# Predictions of a model fitted to DFT (not simulated directly)

Ti4Dy3O12 (Pnma, #62) / ML-r²SCAN+U / formation energy: -3.64 eV/atom
Au(100) contact to ML ZrS3 / ML-r²SCAN+rVV10 with HSE06 band edges (remark: this method failed a lab check) / electron barrier: 0.17 eV
AM-2 (K2TiSi3O9·H2O) / ML-r²SCAN (remark: without LO-TO splitting) / highest zone-center phonon frequency: 3318 cm-1
Ir2ScCa17Sr2 (R-3m, #166) / ML-r²SCAN / plasma frequency: 2.11 eV
La0.5Bi0.5ScO3/LaScO3 on LaScO3(001) / an ML model of a dielectric-dependent hybrid + spin-orbit coupling (remark: this method failed a lab check) / hole barrier from the first layer into the second: 0.74 eV
KO2 (C2/c, #15) / ML-HSE / electronic permittivity: 2.22
In32Sc15LuO72 (P3, #143) / ML-r²SCAN / formation energy: -2.49 eV/atom
ZnAs2 (P21/c), C on As's site / ML-HSE (remark: further charges may be stable) / transition level above valence band (0/-1): 0.04 eV
cubic HfPdSn(100) with a δ-Ni2Si(001) overlayer / ML-r²SCAN+rVV10 with HSE06 band edges (remark: this method failed a lab check) / electron barrier: 0.26 eV
Ni20In3As6 (Fm-3m, #225) / ML-r²SCAN / formation energy: -0.18 eV/atom
TaSi (Pm-3m, #221) / ML-r²SCAN / phonon-limited resistivity at 300 K: 28.2 μΩ cm
junction between KSbO3 and CaHfO3, (001) orientation, at the in-plane lattice constant of AgNbO3 / an ML model of a dielectric-dependent hybrid + spin-orbit coupling (remark: this method failed a lab check) / hole barrier from the first layer into the second: -0.23 eV